Machine-learning estimates.

[ML-r²SCAN and r²SCAN+rVV10] AuF (space group P42/ncm): clamped-ion dielectric permittivity ε(∞) = 5.9
[ML-r²SCAN] orthorhombic WO(P2O7) (space group Pnma): r2SCAN-calculated ε_inf = 3.3